Estimates, from a fitted model

For each compound: ML-estimated electrical resistivity [μΩ cm]; ML-estimated formation enthalpy [eV/atom]
Ag13Na: 3.79 -0.01
AgAl3Y (Cmcm, No. 63): 23.3 -0.44
CaMn3: 133 -0.02
Hf2TiS: 66 -0.91
Na0.24K0.06TaS2: 310 -1.25
Co2YP2: 40.0 -1.03
Rh2Cr2Dy: 58 -0.35
Mn0.55Fe0.45B: 75 -0.41